Machine-learning estimates for possibly hypothetical materials (not calculations)

We ran ML-r2SCAN meta-GGA on crystalline Ru3W on amorphous HfSiO4 with 7 O/nm² between them (remark: a learned potential made the glass) and found that its unrelaxed work of separation is 1.0 J/m².
When AsIMgZn [R3m] is calculated with ML-r2SCAN+rVV10, the mean electron mass is 0.16 electron masses.